Estimates, from a fitted model

# ML-estimated electronic dielectric constant; ML-estimated room-temperature thermal conductivity [W/(cm K)]
cesium rubidium cobalt bromide (Cs2Rb2CoBr6) 2.74, 0.0053
MgMn3Cd12Te15S 6.9, 0.0139
TlCuF3 3.39, 0.0144
calcium titanium oxide (CaTi5O11) 5.2, 0.0238
Sm2Zn3Se2O10 3.55, 0.0151
RbLi0.8Na1.2N3H6 [Cmcm] 2.54, 0.0149
Gd2CaSe4 6.8, 0.0147
GeP2S6 [R3] 5.4, 0.0249
Cd0.7Zn0.3As2 11.1, 0.0174
lithium dysprosium gallium oxide (Li5Dy6GaO13) 3.58, 0.0228
Bi0.18Y0.82PO4 3.21, 0.0263
lithium zirconium tantalum oxide (LiZrTaO5) 4.20, 0.0316
barium beryllium iron fluoride (Ba2BeFe2F12) 2.32, 0.0199
lead tin sulfide (Pb0.52Sn0.48S) 13.2, 0.0052
Ge2Sc2Te4Se 16.9, 0.0102
tin lead nitride (Sn2.4Pb0.6N4) 7.4, 0.164
Sr2InPN4 4.99, 0.0351
molybdenum manganese fluoride (MoMn2F12) 2.47, 0.0143
Na0.9Rb0.1BiSe2 10.4, 0.0067
Te0.2Se0.8 11.2, 0.0123
gadolinium niobium aluminum oxide (Gd2NbAlO7) [No. 227] 4.51, 0.0135
terbium scandium yttrium oxide (TbSc0.97Y0.03O3) 4.23, 0.0239
Nb3Sc2I6Br15 4.88, 0.0061
Tb2Te3 11.7, 0.0106
strontium aluminum nitride (Sr3AlN3) 5.2, 0.0214
BiAsTeSe2 29.8, 0.0067
Br2CaI6In2 4.20, 0.00432
potassium rubidium chloride (K0.3Rb0.7Cl) 2.22, 0.0209
beryllium indium hydride (BeIn3H11) 3.47, 0.0273
In0.1Ga0.9P [F-43m] 9.1, 0.253
lead strontium selenide (Pb0.61Sr0.39Se) 10.4, 0.0096
ScBr3 3.78, 0.0170